| formula | space group | system | functional | remark | result |
|---|---|---|---|---|---|
| bilayer SnCPH3O3 | - | - | ML-r²SCAN+rVV10 | this method failed a lab check | interlayer separation energy 0.205 J m⁻² |
| tetragonal BaTiO3(110) with a rock-salt NbN(100) overlayer | - | - | ML-r²SCAN+rVV10 with HSE06 band edges | this method failed a lab check | barrier height Φ_Bn 0.02 eV |
| BaF2 | Fm-3m | F migration by the vacancy mechanism, charge: -1, path: the easiest | ML-r²SCAN on a learned potential's paths | - | activation energy for migration 0.39 eV |
| orthorhombic AgNp2S4Tl | Cmcm, orthorhombic | - | ML-r2SCAN | - | effective mass of a hole (m*_h) 1.91 m0 |
| CaPtO3(010) deposited on CeO2(111), coincidence cell 2 | - | - | ML-r²SCAN+rVV10 | this method failed a lab check | work of interfacial separation 1.40 J m⁻² |
| monolayer ZrSe2 on Cu(110) | - | - | ML-r²SCAN+rVV10 | - | unrelaxed interfacial cleavage energy 1.13 J m⁻² |
| PdSb/Si(001) interface | - | - | ML-r²SCAN with HSE06 band edges | this method failed a lab check | barrier height Φ_Bn 0.61 eV |
| monoclinic Ge8O48SiTi15 | Cm, monoclinic | - | ML-B3LYP | - | estimated bandgap 3.95 eV |